Crystal; Symmetry; System; Theory; Formation energy [eV]
RaLa2MnS5; I4/mcm; neutral S vacancy, S-rich; ML-DFT (r2SCAN); 3.9
orthorhombic CaInCu; Pnma, No. 62; neutral calcium vacancy (VCa), Ca-rich; ML-DFT (r2SCAN); 2.2
orthorhombic HfCrSi; Pnma, No. 62; neutral chromium vacancy (VCr), Cr-rich; ML-DFT (r2SCAN); 1.7
tetragonal Mg4Zr4Al5Zn7; I4/mmm, No. 139; neutral zinc vacancy (VZn), Zn-rich; ML-DFT (r2SCAN); 1.1